Sr10Li2Ta8O31 in P2_1, monoclinic / ML-r²SCAN / birefringence 0.05
CsNaSiTe3 in C2/m / ML-r²SCAN with spin–orbit coupling / conduction spin splitting coefficient α 0.000 eV Å
Na2Al3CoPbO9 in Cm, monoclinic / ML-r²SCAN with spin–orbit coupling / conduction spin splitting 0 meV
Hf4AlSi in I422, tetragonal / ML-r²SCAN / highest phonon frequency 364 cm-1